| Compound | Space group | Case | Theory | Remark | Result |
|---|---|---|---|---|---|
| CaMg2TcN4 | Pmn21 | Mg vacancy | ML-HSE06 | further charges may be stable | (0/-1) level relative to the valence band maximum 0.5 eV |
| Os3Ti | Fm-3m, #225 | Os diffusion via vacancies, path: the easiest | ML-r2SCAN on a learned potential's paths | - | migration energy 2.4 eV |